Approximate values: calculated results with some random noise added.

The value we adopt for the approximate r²SCAN ΔE (interface interstitial minus main interface site) of Br in an interfacial interstitial site of the Ge-on-Si(110) heterostructure (1.59×10¹⁴ per cm²) (remark: another sort of site lies lower) is -0.05 eV.
With exchange and correlation described by approximate r²SCAN, the E(Si site, 2nd atomic layer of Si) − E(main interface site) for P_Ge or P_Si at the Si₀.₅Ge₀.₅/Si(001) interface (1.69×10¹⁴ per cm²) (remark: the alloy is an ordered stand-in) is about 0.0 eV.
System: Al- or Ga-site Be at the AlAs-on-GaAs(001) interface (1.56×10¹⁴ per cm²); functional: approximate HSE; relative energy (Ga site in bulk-like GaAs vs. main interface site): about -0.02 eV.
The predicted interstitial energy in the germanium interior with respect to the main interface site for Cu in an interfacial interstitial site of the Ge-on-Si(111) heterostructure (1.95×10¹⁴ per cm²) (remark: another sort of site lies lower), using approximate r²SCAN, is about 0.5 eV.
[approximate r²SCAN] The energy difference ΔE for Ga-site substitution in the first GaAs atomic layer, measured from the main interface site for Be in place of Ga or In at the interface of In0.25Ga0.75As on GaAs(001) (1.56×10¹⁴ per cm²) is 0.0 eV.
[approximate r²SCAN] The E(Ge site, 3rd atomic layer of Ge) − E(main interface site) for substitutional B on Ge or Si sites at the Si₀.₅Ge₀.₅/Ge(001) interface (1.55×10¹⁴ per cm²) (remark: the alloy is an ordered stand-in) is 0.01 eV.
Approximate r²SCAN predicts the E(Si site, 2nd atomic layer of Si) − E(main interface site) for antimony occupying germanium or silicon sites at the interface of silicon grown on (001)-oriented Si₀.₇₅Ge₀.₂₅ (1.66×10¹⁴ per cm²) (remark: the alloy is an ordered stand-in) to be about 0.01 eV.
For an interfacial Si impurity occupying the Al, Ga or In site in the In₀.₅Al₀.₅P-on-In₀.₅Ga₀.₅P(001) heterostructure (1.55×10¹⁴ per cm²), the energy difference ΔE for In-site substitution in the first In₀.₅Al₀.₅P atomic layer, measured from the main interface site at the approximate r²SCAN level of theory is 0.12 eV.
The table lists the approximate HSE relative energy (Ga site in the 2nd atomic layer of Al₀.₂₅Ga₀.₇₅As vs. main interface site) for Al- or Ga-site Cd at the Al₀.₂₅Ga₀.₇₅As-on-GaAs(001) interface (1.56×10¹⁴ per cm²) as -0.05 eV.
The value we adopt for the approximate HSE interstitial energy in the silicon interior with respect to the main interface site of H in an interfacial interstitial site of the Ge-on-Si(001) heterostructure (1.69×10¹⁴ per cm²) is about 0.12 eV.
In the case of Te in place of Ge or Si at the interface of Si0.5Ge0.5 on Ge(001) (1.55×10¹⁴ per cm²) (remark: the alloy is an ordered stand-in), the total energy with the impurity replacing Ge in the interior of Ge minus that with it at the main interface site from approximate r²SCAN is about 0.14 eV.
For Ge on (001)-oriented Si₀.₂₅Ge₀.₇₅ with As occupying Ge or Si lattice sites at the interface (1.59×10¹⁴ per cm²) (remark: the alloy is an ordered stand-in), approximate r²SCAN gives the energy difference ΔE for Ge-site substitution in the first Si₀.₂₅Ge₀.₇₅ atomic layer, measured from the main interface site as about 0.03 eV.
